formula, space group, functional, result
PuMo2O8, Cm, ML-DFT-HSE06, electronic permittivity 3.89
Y2MoSe6, C2/c, ML-DFT-r2SCAN, electronic permittivity by r2SCAN 10.7
Sr2ZnO3, Cmc21, ML-DFT-HSE06, electronic permittivity 3.32
Cs3TlF6, R3, ML-DFT-r2SCAN, electronic permittivity by r2SCAN 2.30
In3I4Cl2, Pnna, ML-DFT-r2SCAN, electronic permittivity by r2SCAN 4.38
ordered Cs2BaSi0.5Sn0.5S4, Cc, ML-DFT-r2SCAN, electronic permittivity by r2SCAN 3.83
Rb2KNpO4, C2/m, ML-DFT-HSE06, electronic permittivity 3.09
AgMgAlTe3, Cm, ML-DFT-r2SCAN, electronic permittivity by r2SCAN 6.67
ordered CdTe0.5Se0.25S0.25, I-42m, ML-DFT-r2SCAN, electronic permittivity by r2SCAN 6.92
C4H6DyFO6, C2/m, ML-DFT-HSE06, electronic permittivity 2.51
CaTi(PO4)2, C2/m, ML-DFT-r2SCAN, electronic permittivity 3.41
Tl2Cu2SnS4, Cmc21, ML-DFT-r2SCAN, electronic permittivity by r2SCAN 9.8